Properties predicted by machine learning for real and hypothetical materials (not simulated directly).

PbTi(BO3)2 [R-3] was studied in ML-r²SCAN+U, where its estimated VBM–CBM gap equals 2.93 eV.
RbTaOI4 [Cm] was studied in ML-r²SCAN+rVV10, where its estimated VBM–CBM gap equals 1.24 eV.